Calculated results with some random noise added

- fluorite CaF2, vacancy of Ca next to a vacancy of Ca: approximate HSE06 (remark: the host may rearrange around v_Ca–v_Ca(-2)) binding energy of the pair in charge state -2 1.53 eV
- α-quartz SiO2, Ge in place of one Si atom beside Ga replacing a Si atom: approximate HSE06 binding energy (positive if they attract) (Ga_Si(-1) + Ge_Si(0) → Ga_Si–Ge_Si(-1)) 0.08 eV